{"compound": "monoclinic Cu3Sc2RhO6", "space_group": "C2/m", "method": "ML-r²SCAN+U", "estimated VBM–CBM gap [eV]": 1.82}
{"compound": "tetragonal In5Sb6", "space_group": "P4/nmm", "method": "ML-r²SCAN", "estimated VBM–CBM gap [eV]": 0.00}
{"compound": "Si3Sn3Ge4N4O14", "space_group": "I41/amd", "method": "ML-r²SCAN", "estimated VBM–CBM gap [eV]": 2.81}
{"compound": "monoclinic PbH3OBr3", "space_group": "Cm", "method": "ML-r²SCAN+rVV10", "estimated VBM–CBM gap [eV]": 3.21}